PbMgGa2N4 in I-42m
functional: ML-HSE06
predicted E_g: 1.6 eV

Cs2LiAu3(CN)6 in C2
functional: ML-r²SCAN
remark: without LO-TO splitting
highest-frequency Γ mode without LO–TO splitting: 2355 cm^-1

Ir(111) bonded to ZrO2-terminated BaZrO3(001)
functional: ML-r2SCAN+rVV10 with HSE06 band edges
n-type SBH: 2.3 eV

B24As3P in C2/c, monoclinic
functional: ML-r2SCAN+rVV10
hole mass: 0.9 mₑ

Sm3SbRh4S12 in P21/c, (100) surface
functional: ML-r2SCAN+rVV10
remark: 4f levels left out
valence band maximum below the vacuum level: 5.0 eV

SrRhGeC in P-3m1
functional: ML-r²SCAN
free-carrier plasma frequency: 4.5 eV

bilayer ZrOCl2
functional: ML-r2SCAN+rVV10
remark: this method failed a lab check
ideal work of separation: 0.20 J m⁻²

amorphous Si61Al39 oxynitride with 33% N
functional: an ML model of a learned potential
ρ: 2.7 g/cm^3

WFe2 in Cmcm, orthorhombic, neutral V_W center, W-rich conditions
functional: ML-r²SCAN
formation energy E_f: 2.5 eV

Mg3Ti2O7(100) surface in Cmc2_1, orthorhombic
functional: ML-r²SCAN
valence band maximum below the vacuum level: 6.0 eV

Zr4LaB7(0001) surface in P6/mmm, hexagonal
functional: ML-r²SCAN
work function: 3.1 eV

a-Si-Sc-O (cation ratio Si:Sc = 88:12)
functional: ML-HSE06
remark: a learned potential made the glass
predicted electronic gap counting tail states: 6.0 eV

PbPdF6 in P2_1/c, monoclinic
functional: ML-r²SCAN
electronic contribution to the dielectric constant from r2SCAN: 3.5

B2WO6 in P42/mnm, interstitial B, in the growth that favours it most
functional: ML-r2SCAN with HSE06 band edges
remark: further charges may be stable
formation energy with the Fermi level at midgap: -1.0 eV

HfTiN in P3m1, (11-20) surface
functional: ML-r²SCAN
γ_surf: 2.3 J m⁻²

Y2MgCuO5 in R-3m, rhombohedral
functional: ML-r2SCAN+rVV10
bulk modulus B: 150 GPa

Y3ScO6 in Cmc2_1, orthorhombic, F_O center
functional: ML-HSE06
remark: further charges may be stable
(1−/0) CTL above the VBM: 5.2 eV

amorphous SiO2/HfO2 with an oxide layer of 75% Sc and 25% Li
functional: ML-r²SCAN
remark: a learned potential made the glass; this method failed a lab check; the HfO2 is largely crystalline
ΔV_th: -0.41 V

amorphous titanium aluminum magnesium germanium oxide (Ti0.41Al0.23Mg0.19Ge0.17O1.695)
functional: ML-HSE06
remark: a learned potential made the glass
predicted electronic gap counting tail states: 4.4 eV

Al4SiO4 in C222_1, orthorhombic, V_Si center
functional: ML-DD-RSH-CAM
remark: further charges may be stable
(1−/0) CTL above the VBM: 2.5 eV

Ba5Zn7As2P6 in P-1
functional: ML-r²SCAN
bulk modulus B: 56 GPa

Pt4AgAu4 in I4/mmm
functional: ML-r²SCAN
ΔE_f: 0.0 eV per atom

Ca3SnTe4 in R-3m, rhombohedral, temperature: 300
functional: ML-r²SCAN
isotope-pure κ_ph at T = 300 K, averaged over directions (BTE, r2SCAN): 1.8 W/mK

Sn(100) bonded to Y2Si2O7(110)
functional: ML-r2SCAN+rVV10 with HSE06 band edges
n-type SBH: 2.5 eV